junction between InGaSb (In content 25%) and In$_{0.75}$Al$_{0.25}$As$_{0.9375}$Sb$_{0.0625}$, coherently strained to (110)-oriented AlSb / ML-HSE06 + SOC (remark: this method failed a lab check) / valence band step from In$_{0.75}$Al$_{0.25}$As$_{0.9375}$Sb$_{0.0625}$ to In$_{0.25}$Ga$_{0.75}$Sb: 0.61 eV